{"compound": "Y2MoS4(TeS3)2", "space_group": "#139", "method": "ML-r²SCAN", "conduction-band effective mass [m_e]": 1.07}
{"compound": "K4InCl5", "space_group": "#79", "method": "ML-r2SCAN+rVV10", "conduction-band effective mass [m_e]": 0.87}
{"compound": "Gd2Pu3Zn2Ga2NiO17", "space_group": "#12", "method": "ML-r²SCAN", "conduction-band effective mass [m_e]": 9.4}
{"compound": "Ba3ZnRuOsO9", "space_group": "#14", "method": "ML-r²SCAN", "conduction-band effective mass [m_e]": 7.5}